Surrogate-model predictions

At the ML-r²SCAN+rVV10 level, tetragonal MoO2(100)/hexagonal C(0001) shows a work per unit area to separate the interface into two free surfaces of 0.43 J/m2.

According to ML-r²SCAN+rVV10, tetragonal Pt2Si(112)/TiAl3-type NbGa3(101) has a work per unit area to separate the interface into two free surfaces of 2.93 J/m2.

At the ML-r²SCAN+rVV10 level, cubic LaPb3(111)/tetragonal SrAu2O4(100) (remark: this method failed a lab check: work of separation) shows a work per unit area to separate the interface into two free surfaces of 2.55 J/m2.

According to ML-r²SCAN+rVV10, hexagonal MgB2(10-10)/rhombohedral CaMgC2O6(10-14) (remark: this method failed a lab check: work of separation) has a work per unit area to separate the interface into two free surfaces of 1.08 J/m2.

According to ML-r²SCAN+rVV10, rhombohedral KHoS2(0001)/tetragonal PbTiO3(100) has a work per unit area to separate the interface into two free surfaces of 0.47 J/m2.

According to ML-r²SCAN+rVV10, P4/mmm SrNb4O6(001) on Fm-3m La(100) has a work per unit area to separate the interface into two free surfaces of 1.86 J/m2.

According to ML-r²SCAN+rVV10, P63/mmc Ti2GaN(0001) on Pnnm NiSb2(110) has a work per unit area to separate the interface into two free surfaces of 3.97 J/m2.

At the ML-r²SCAN+rVV10 level, B1 CdO(100)/cubic MnS(100) shows a work per unit area to separate the interface into two free surfaces of 0.88 J/m2.

According to ML-r²SCAN+rVV10, hexagonal Co(10-10)/cubic CuBr(111)A (remark: this method failed a lab check: work of separation) has a work per unit area to separate the interface into two free surfaces of 1.34 J/m2.

At the ML-r²SCAN+rVV10 level, cubic Laves phase PrMg2(111)/cubic HfW2(110) shows a work per unit area to separate the interface into two free surfaces of 3.26 J/m2.

According to ML-r²SCAN+rVV10, hexagonal Hf5Ge3(0001)/rhombohedral CdCl2(0001) (remark: this method failed a lab check: work of separation) has a work per unit area to separate the interface into two free surfaces of 0.93 J/m2.

At the ML-r²SCAN+rVV10 level, L12 Ni3Si(110)/cubic V3Si(110) shows a work per unit area to separate the interface into two free surfaces of 5.8 J/m2.

According to ML-r²SCAN+rVV10, CsCl-type YbPd(111)/CrSi2-type TaGe2(10-11) has a work per unit area to separate the interface into two free surfaces of 3.09 J/m2.

At the ML-r²SCAN+rVV10 level, Pnma ThS2(100) on I4/mmm KrF2(112) shows a work per unit area to separate the interface into two free surfaces of 1.84 J/m2.

At the ML-r²SCAN+rVV10 level, cubic ZrB12(100)/orthorhombic IrGe(001) shows a work per unit area to separate the interface into two free surfaces of 2.76 J/m2.

According to ML-r²SCAN+rVV10, the Au(111)/N-terminated MoN(11−20) interface (remark: this method has passed no lab check, and failed one on pairs that react) has a reversible work per unit area to separate the interface into two free surfaces of 0.79 J/m2.

At the ML-r²SCAN+rVV10 level, orthorhombic SiS2(110)/orthorhombic CuSbS2(001) shows a work per unit area to separate the interface into two free surfaces of 0.22 J/m2.

According to ML-r²SCAN+rVV10, orthorhombic PdSi(101)/cubic RuAl(110) has a work per unit area to separate the interface into two free surfaces of 3.68 J/m2.

According to ML-r²SCAN+rVV10, Cmcm ScSi(111) on P4/mmm CoPt(001) has a work per unit area to separate the interface into two free surfaces of 4.38 J/m2.

At the ML-r²SCAN+rVV10 level, orthorhombic BiInO3(010)/orthorhombic Ca2SnO4(010) shows a work per unit area to separate the interface into two free surfaces of 1.71 J/m2.

According to ML-r²SCAN+rVV10, face-centered cubic Ni(100)/grossite CaAl4O7(100) (remark: this method failed a lab check: work of separation) has a work per unit area to separate the interface into two free surfaces of 1.09 J/m2.

According to ML-r²SCAN+rVV10, cubic Sr3SnO(110)/cubic ZnS(110) (remark: this method failed a lab check: work of separation) has a work per unit area to separate the interface into two free surfaces of 1.05 J/m2.

At the ML-r²SCAN+rVV10 level, hexagonal SrAgP(0001)/cubic GaSb(111)A shows a work per unit area to separate the interface into two free surfaces of 1.48 J/m2.

According to ML-r²SCAN+rVV10, cubic LiBr(110)/tetragonal MgF2(100) has a work per unit area to separate the interface into two free surfaces of 0.45 J/m2.